Estimated by a model fitted to DFT

ML-predicted HSE06 gives the 1NN complex of W at a site normally held by Hf with Ta occupying one Hf site in m-HfO2 a binding energy associated with Ta_Hf(-1) + W_Hf(-1) + e⁻ → Ta_Hf–W_Hf(-3) of 0.18 eV.